crystal & symmetry & system & theory & remark & defect formation energy ΔHD,q (q = 0, EF = EV) [eV] \\
\hline
Ge(SeO3)2 & Pa-3 & N on O's site, in the growth that favours it most & ML-r²SCAN with HSE06 band edges & further charges may be stable & 4.26 \\
K₉Li₉Sb₄As₂ & P2 & lithium-site manganese, in the growth regime where the defect forms most readily & ML-r²SCAN+rVV10 with HSE06 band edges & further charges may be stable & 1.07 \\
CdZnTe2 & I-42d & Y on Cd's site, in the growth that favours it most & ML-r²SCAN+rVV10 with HSE06 band edges & further charges may be stable & 2.12 \\
Ag₂GaAlSe₄ & I-4 & silver vacancy, in the growth regime where the defect forms most readily & ML-r²SCAN+rVV10 with HSE06 band edges & further charges may be stable & 0.84 \\